Estimates for ideal, clean interfaces

Task: estimate the estimated r2SCAN+rVV10 result for orthorhombic Bi2TeO6 (110) covered by face-centered cubic Al (100) (remark: this method failed a lab check: work of separation).
Answer: separation work 3.99 J/m^2